All values below are estimates from a machine-learned model of what the named method would give, not calculations or measurements. Some random noise has been added.

With the ML-r2SCAN functional, the segregation energy (dopant energy at the best interface site minus that inside the semiconductor) for Zn substituting for Si at the interface of Tl on Si(001) (remark: an idealized interface) works out to about -1.93 eV.
Property: interface segregation energy (lowest-energy interface site minus semiconductor bulk site); system: a single S atom replacing Si at the boundary between Si(001) and a film of Hf5Ge3 (Mn5Si3 type) (remark: an idealized interface); ML-r2SCAN value: -3.0 eV.
The short answer is that the ML-HSE06 complex binding energy (sum of the two neutral formation energies minus that of the neutral pair) for interstitial Au as a nearest neighbour of the Be_Ge substitutional defect in SiGe is 1.45 eV.
System: the F interstitial bound to a dopant-vacancy complex of composition S4V in germanium (remark: all defects neutral); functional: ML-HSE06; incremental interstitial binding energy: about 1.8 eV.
For a single Ca atom replacing Si paired with one Ta atom in place of a host Si atom at nearest-neighbour distance in SiGe, ML-HSE06 gives the binding energy (energy released when two neutral defects form a neutral pair) as about 1.3 eV.
Density functional theory with ML-HSE06 puts the defect-pair binding energy for the nearest-neighbour configuration of Si at a site normally held by Ge and N on a host lattice site in Ge (Fd-3m) (remark: all defects neutral) at about 0.2 eV.
The entry for Ru(0001) on Zr-ended ZrB2(0001) (aluminium diboride structure) with 6.4e14 atoms/cm² of Al where the two meet (remark: this method has passed no lab check, and failed one on pairs that react) records the ML-r2SCAN+rVV10 separation energy per unit area (after relaxation, impurity kept on the side that minimizes the energy) as 3.4 J/m².
The ML-r2SCAN number for the interface segregation energy (lowest-energy interface site minus semiconductor bulk site) of Cr at an interstitial site at the boundary between Si(001) and a film of PtZn (remark: an idealized interface) is about -1.45 eV.
The predicted pair binding energy (neutral charge states, negative if unbound) for Sc at an interstitial site and Cd on the C sublattice on neighbouring sites in C, using ML-HSE06, is about 5.9 eV.
Here the work of separation (relaxed, with the impurity staying on whichever surface gives the lower energy) for Au(111)/KCl(001) (rock salt structure) with 3.4 B atoms per square nanometre between film and substrate (remark: not checked against measurements) is given by ML-r2SCAN as 0.16 J/m².
Using ML-r2SCAN, we find that the relaxed work of separation (impurity left on the energetically preferred surface) for Al-ended 211 MAX-type V2AlC(0001) covered first with C at a dose of 8.9e14 cm^-2 and then with TiAl(101) (remark: not checked against measurements) is about 2.6 J/m2.
Using ML-r2SCAN, we find that the interfacial segregation energy for the Ru interstitial where NiGe meets Si(111) (remark: an idealized interface) is -1.9 eV.
Property: binding energy (energy released when two neutral defects form a neutral pair); system: an interstitial Fe atom directly beside substitutional O on the Si site in Si; ML-HSE06 value: about 2.2 eV.
